1. MgTa2Bi [P4/mmm]: ML-r2SCAN reflectance (λ = 650 nm) 53.4 %
2. Mg2GdCo3 [R-3m]: ML-r2SCAN interband imaginary permittivity ε″ at 1.5 eV 25.2
3. Ag3Mg2F7 [I4/mmm]: ML-r2SCAN elastic modulus 55 GPa
4. V7S [C2/m]: ML-r²SCAN+rVV10 magnitude of the spin polarization at the Fermi level 1.5 %
5. Ca2S [Cmcm]: ML-r2SCAN interband imaginary permittivity ε″ at 3 eV 1.81
6. Nd2Ag5Sb3Cl26 [C2/m]: ML-r²SCAN with spin–orbit coupling conduction-band spin splitting 0.0 meV
7. Rb2NaTi2Nb3NiO14 [P1]: ML-PBEsol estimated minimum direct band gap 1.70 eV
8. Li2SiH6 [P4_2/mnm]: ML-r²SCAN shifted to the HSE06 gap estimated optical absorption onset relative to Eg 1.273 eV